Calculated results with some random noise added

bixbyite In2O3, zinc in place of one indium atom paired with interstitial hydrogen | approximate HSE06 | +1/0 level below the conduction band minimum 2.02 eV
4H-SiC, P at a site normally held by C and substitutional Mg on the Si site on neighbouring sites | approximate HSE06 | +1/0 thermodynamic level below the CBM 3.03 eV
monoclinic HfO2, Nb at a Hf site paired with Y substituting for Hf | approximate HSE06 | charge transition level (+1/0) below the conduction band minimum 5.83 eV